According to ML-r2SCAN+rVV10, RbLaPbCl6 (P312) has an electron effective mass of 17.0 m_e.

According to ML-r2SCAN+rVV10, FrPrSnBr6 (P312) has an electron effective mass of 3.0 m_e.

At the ML-r2SCAN meta-GGA level, Zn2NiSe3 (Cc) shows an electron effective mass of 2.13 m_e.

According to ML-HSE06 with spin-orbit coupling where it matters, over all directions, Lu2YN3 (P-3m1) has an electron effective mass of 0.220 m_e.

At the ML-r2SCAN+U level, MnMoO3(TeO3)·H2O (P-1) shows an electron effective mass of 5.0 m_e.

According to ML-r2SCAN+rVV10, BeGeAsP (C2/m) has an electron effective mass of 0.36 m_e.

At the ML-r2SCAN meta-GGA level, Cs2UF8 (P1) shows an electron effective mass of 48 m_e.

According to ML-r2SCAN+rVV10, KLiAl2Cl8 (C2/c) has an electron effective mass of 0.48 m_e.

At the ML-r2SCAN+rVV10 level, Nb3Al3Cl8F16 (C2) shows an electron effective mass of 33 m_e.

At the ML-r2SCAN+rVV10 level, Bi12Te6Se5S7 (R3) shows an electron effective mass of 0.221 m_e.

According to ML-r2SCAN+U, NbVFe2Ge2O10 (C2/c) has an electron effective mass of 6.1 m_e.

According to ML-r2SCAN+U, CaPO3 (P-1) has an electron effective mass of 1.86 m_e.

At the ML-r2SCAN+rVV10 level, CaV2Pb2Br2O7 (P2_1/c) shows an electron effective mass of 6.1 m_e.

According to ML-r2SCAN meta-GGA, KSn2(AsO4)3 (R-3c) has an electron effective mass of 0.36 m_e.

According to ML-r2SCAN meta-GGA, BaSc2Si2O8 (R-3) has an electron effective mass of 7.3 m_e.

According to ML-r2SCAN+rVV10, GdErTe3 (R-3) has an electron effective mass of 1.17 m_e.

According to ML-r2SCAN+rVV10, Ca2MgSb2 (Ibam) has an electron effective mass of 0.45 m_e.

According to ML-r2SCAN meta-GGA, RbAsF6 (R-3) has an electron effective mass of 0.86 m_e.

At the ML-r2SCAN+U, without spin-orbit coupling, over all directions level, K5AmO6 (C2/m) shows an electron effective mass of 29 m_e.

According to ML-r2SCAN meta-GGA, TlBe2(AsO3)F2 (R32) has an electron effective mass of 1.15 m_e.

At the ML-r2SCAN+rVV10 level, Cs2Pd3PaSe6 (Fmmm) shows an electron effective mass of 1.24 m_e.

At the ML-r2SCAN meta-GGA level, MoSiO5 (C2/c) shows an electron effective mass of 1.87 m_e.

At the ML-r2SCAN meta-GGA level, Cs3SbF8 (P-1) shows an electron effective mass of 1.16 m_e.

According to ML-r2SCAN meta-GGA, Ba3CaSb2O9 (P-3m1) has an electron effective mass of 0.32 m_e.

At the ML-r2SCAN meta-GGA level, RhAsTe (P2_13) shows an electron effective mass of 1.17 m_e.

According to ML-r2SCAN meta-GGA, Mg2TaN3 (C2/c) has an electron effective mass of 0.67 m_e.

According to ML-r2SCAN+rVV10, LaBi3O6 (P2_1) has an electron effective mass of 0.97 m_e.

At the ML-r2SCAN+rVV10 level, RbAgI2 (I4/mcm) shows an electron effective mass of 0.31 m_e.

According to ML-r2SCAN meta-GGA, SrMg2(SO4)3 (P6_3/m) has an electron effective mass of 0.54 m_e.

According to ML-HSE06 with spin-orbit coupling where it matters, over all directions, β-Li3Sb has an electron effective mass of 0.32 m_e.

According to ML-r2SCAN+U, SmMn2O5 (Pbam) has an electron effective mass of 5.1 m_e.

At the ML-r2SCAN+rVV10 level, C12H22IPSi (P2_1) shows an electron effective mass of 3.4 m_e.